Estimated by a model fitted to DFT

Ni3Ge(110) deposited on ScAl3(110); ML-r2SCAN+rVV10; W_sep: 4.33 J/m2
PdSb2(111) deposited on ilmenite-type CaSnO3(0001); ML-r2SCAN+rVV10 (remark: this method failed a lab check: work of separation); W_sep: 0.85 J/m2